# Output of a DFT surrogate for materials that may not exist (not calculations)

According to ML-r²SCAN+rVV10, amorphous Ge33Se31Te36 (remark: a learned potential made the glass) has an average nearest-neighbor bond length of 2.531 Å.
At the ML-r²SCAN+rVV10 shifted to the HSE06 gap level, Ge11H9BrN2O4 (P-1) shows a direct optical absorption onset E_onset at 10 μm⁻¹ of 3.25 eV.